Approximate values from a learned model for known or invented materials (not first-principles results)

With ML-r²SCAN, we obtain for Ti5AuSn3 (space group Ima2, No. 46) a predicted E_gap of 0.00 eV.
With ML-r²SCAN, we obtain for Sc4GaN5 (space group I4/m) a predicted E_gap of 0.94 eV.
With ML-r²SCAN, we obtain for Pt2AgPd3 (space group P4/mmm) a predicted E_gap of 0.00 eV.
Calculations on Sc2ZrRh (space group Imm2, No. 44) with ML-r²SCAN yield a predicted E_gap of 0.00 eV.